Machine-learned estimates follow: all values approximate what the named method would give, and none is a calculation or measurement. Some random noise has been added.

When an Y_Ti-Zn_i pair in rutile (TiO2) is treated with ML-predicted hybrid DFT (HSE06), the association energy for neutral pair from neutral constituents (energy cost of separating the pair) is about 3.3 eV.
[ML-predicted hybrid DFT (HSE06)] The binding energy (neutral defects, isolated defects minus complex) for interstitial Ag next to interstitial Cl in Si2N2O (Cmc21) is 4.2 eV.
What does ML-predicted hybrid DFT (HSE06) give for the binding energy (positive if they attract) (between neutral defects) of H on O's site next to interstitial Zn in hexagonal La2O3 (P-3m1)? 2.97 eV.
Question: For a defect pair of C at an interstitial site and As at the O position in C-type yttrium(III) oxide, what is the binding energy Eb for neutral pair from neutral constituents (energy cost of separating the pair) in ML-predicted hybrid DFT (HSE06)? Answer: 2.6 eV.
The value we adopt for the ML-predicted hybrid DFT (HSE06) E$_{b}$ (energy released on pairing) for neutral pair from neutral constituents of Ga on Si's site next to interstitial S in 4H-SiC (P63mc) is 1.0 eV.
The E<sub>b</sub> for neutral pair from neutral constituents (positive if bound) obtained with ML-predicted hybrid DFT (HSE06) for the vacancy-Te pair (Vac<sub>O</sub>–Te<sub>O</sub>) in C-type Y<sub>2</sub>O<sub>3</sub> is 0.8 eV.
The binding energy Eb (neutral defects, > 0 is attractive) for interstitial N next to interstitial Pt in ZrSiO4 (I41/amd), according to ML-predicted hybrid DFT (HSE06), is 5.1 eV.
Note that the ML-predicted hybrid DFT (HSE06) E_bind (positive means attraction) for neutral defects for the (W_Al–Ti_Al) defect complex in theta-Al2O3 is 0.90 eV.
This section concerns the (Fe_i–W_i) defect complex in ceria (cerium(IV) oxide) (Fm-3m), whose binding energy of the complex (neutral pair from neutral constituents, isolated defects minus complex) in ML-predicted hybrid DFT (HSE06) is 0.9 eV.
Next is the O-Au pair (O_Se–Auᵢ) in 2H-WSe₂, where ML-predicted hybrid DFT (HSE06) puts the pair binding energy (energy released on pairing) for neutral defects at 0.47 eV.
For As at a site normally held by Te and the Te vacancy on neighbouring sites in MoTe2 monolayer, we find the ML-predicted hybrid DFT (HSE06) binding energy (neutral pair relative to its separate neutral parts, positive if bound) to be 0.8 eV.
